1. Pt₃PbO₈ (space group P2), V_O: ML-r²SCAN, against HSE06's band edges defect's deepest level, from the nearer band edge 0.47 eV
2. CoTeS (space group Pmn2₁): ML-r2SCAN cohesive energy with spin-orbit coupling 3.5 eV/atom
3. SiHg₄Pt₂O₆ (space group Pca2₁): ML-r²SCAN+rVV10 hole mass (along c) 1.3 m_e
4. monoclinic ZrTe₃(001) on tetragonal SnO₂(100): ML-r²SCAN+rVV10 interface dipole -1.1 eV